Estimates, from a fitted model

Table. ML-estimated Debye θ [K].
AlB<sub>2</sub>Mn (#225) | 805
As<sub>2</sub>CsOs<sub>2</sub> | 203
Al<sub>2</sub>Ni (#225) | 487
Ag<sub>3</sub>Bi<sub>3</sub>O<sub>5</sub>S<sub>3</sub>Te | 206
Au<sub>9</sub>Pd<sub>4</sub>Tm<sub>11</sub> | 187
CRu<sub>3</sub> | 452
Ho<sub>4</sub>Hf<sub>0.96</sub>Ni<sub>0.04</sub>Mg | 192
GeIr<sub>3</sub>Y | 296
Sr<sub>0.8</sub>Ce<sub>0.2</sub>PdSi<sub>3</sub> | 360
AuPSe<sub>4</sub> | 136
BaCrFeP<sub>2</sub> | 355
Mn6Al17CoPd7 | 427
Li<sub>0.3</sub>VSe<sub>1.85</sub>S<sub>0.15</sub> | 252
Y2Re3P5 | 389
Fe<sub>0.44</sub>Ni<sub>0.56</sub> | 422
Nb5Sn2Ge | 346